Compound & Symmetry & System & Functional & Remark & Result \\
\hline
CuTaO3 & C2/m, monoclinic & - & ML-r2SCAN+U & - & energy of formation -2.3 eV per atom \\
Ca3P2 & P-3m1 & - & ML-r2SCAN+rVV10 & - & mean electron mass 0.8 electron masses \\
Sr2Li5Pd3O2 (101) & I4/mmm, tetragonal & - & ML-r²SCAN & - & work function 2.6 eV \\
β-Al0.25In0.25Ga1.5O3–β-(AlxGa1−x)2O3 (x = 0.375) heterointerface, coherently strained to (−201)-oriented β-In0.25Ga1.75O3 & - & - & an ML model of a dielectric-dependent hybrid with spin–orbit coupling & this method failed a lab check & hole barrier from the first layer into the second 0.1 eV \\
Sc2S3 & C2/m, monoclinic & Zr-on-Sc substitution (ZrSc) & ML-HSE & further charges may be stable & transition level above valence band (+1/0) 1.9 eV \\
AgCdGaSe3 & Cm, monoclinic & Ga-site vacancy (VGa), in the growth environment that most promotes this defect & ML-r2SCAN+rVV10 with HSE06 band edges & further charges may be stable & formation energy with Fermi level in mid gap 1.5 eV \\
SmNi5Zn2 & P-3m1, trigonal & - & ML-r²SCAN & - & resistivity at 300 K 21 μΩ cm \\
ScAuGa & P-6m2, hexagonal & - & ML-r²SCAN & - & plasma energy in r2SCAN 4.6 eV \\
Sr8Pd23MoO32 (201) & C2, monoclinic & - & ML-r²SCAN & - & surface energy 1.4 J/m² \\
La3In/AlN(000-1) & - & - & ML-r²SCAN & - & interface energy 1.1 J/m² \\
Al0.0625Ga0.9375As0.5625Sb0.4375–AlAs1−xSbx (x = 0.3125) heterointerface, coherently strained to (001)-oriented GaAs & - & - & ML-HSE06 with spin–orbit coupling & this method failed a lab check & hole barrier from the first layer into the second 0.5 eV \\
Hg2(SO4)(OH)2 & C2/c & (110) surface & ML-r²SCAN & - & surface energy 0.3 J/m² \\